ML-DFT (r2SCAN) predicts that Ag14AlGa [Amm2] has an energy of formation of 0.01 eV per atom.
ML-DFT (r2SCAN) predicts that LiCa2P3 (lithium calcium phosphide) [R-3m, #166] has an energy of formation of -1.04 eV per atom.
ML-DFT (PBEsol) gives CoN (cobalt nitride) [Fm-3m, #225] an energy of formation of -0.03 eV per atom.
ML-r²SCAN+rVV10 gives Y2CaTe5 (yttrium calcium telluride) [P1, #1] an energy of formation of -1.50 eV per atom.
ML-hybrid DFT (HSE06) gives CdSn7Nb8O28 (cadmium tin niobium oxide) [C2, #5] an energy of formation of -2.17 eV per atom.
ML-r²SCANh predicts that NaCuPuS3 (sodium copper plutonium sulfide) [Cmcm, #63] has an energy of formation of -1.47 eV per atom.
ML-DFT (r2SCAN) predicts that La3Rh2Ga2 intermetallic [Pbcm, #57] has an energy of formation of -0.82 eV per atom.
ML-r²SCAN+U gives Ag2ScCrF8 (silver scandium chromium fluoride) [P2_12_12_1, #19] an energy of formation of -2.86 eV per atom.
ML-r²SCAN+rVV10 predicts that Rb3Be4 [Cmcm] has an energy of formation of 0.26 eV per atom.
ML-DFT (LDA) gives ordered ScAl0.25Ga0.75Pt2 [F-43m, #216] an energy of formation of -1.05 eV per atom.
ML-hybrid DFT (HSE06) gives Co3Pt intermetallic [P2/m, #10] an energy of formation of -0.10 eV per atom.
ML-DFT (r2SCAN) predicts that Al4CrFe2CuPt8 [P4/mmm] has an energy of formation of -0.73 eV per atom.
ML-DFT (r2SCAN) predicts that SmHO [P4/nmm] has an energy of formation of -2.40 eV per atom.
ML-DFT (r2SCAN) gives ZrRu6Si6 (zirconium ruthenium silicide) [P6/mmm, #191] an energy of formation of -0.60 eV per atom.
ML-DFT (r2SCAN) predicts that NHg2 [P4/nbm, #125] has an energy of formation of 0.26 eV per atom.
ML-r²SCAN+U predicts that Co3Cr2Sb(PO4)6 [P2_1/c, #14] has an energy of formation of -2.17 eV per atom.
ML-r²SCAN+U gives Pb7Mn4O15 (lead manganese oxide) [Pc, #7] an energy of formation of -1.57 eV per atom.
ML-DFT (r2SCAN) gives Ca2Ce3ZnGe4 (calcium cerium zinc germanide) [P-4m2, #115] an energy of formation of -0.75 eV per atom.
ML-DFT (r2SCAN) predicts that Y2Mn12P7 [Pm] has an energy of formation of -0.73 eV per atom.
ML-r²SCAN+U predicts that MgB2Mn5 [Pc, #7] has an energy of formation of -0.15 eV per atom.
ML-DFT (r2SCAN) gives Tc2FeAl3 intermetallic [Cc, #9] an energy of formation of -0.33 eV per atom.
ML-DFT (r2SCAN) gives ScMgPt4Zn2 intermetallic [C2/c, #15] an energy of formation of -0.88 eV per atom.
ML-r²SCAN+rVV10 gives RbLi2Sc3O6 (rubidium lithium scandium oxide) [P-3m1, #164] an energy of formation of -3.16 eV per atom.
ML-PBE0 gives K8Rb8Pb7SnF48 [P312] an energy of formation of -2.51 eV per atom.